Estimated by a model fitted to DFT

- cubic YP(100)/orthorhombic SrRuO3(010): surrogate r2SCAN+rVV10 work of separation 3.3 J/m2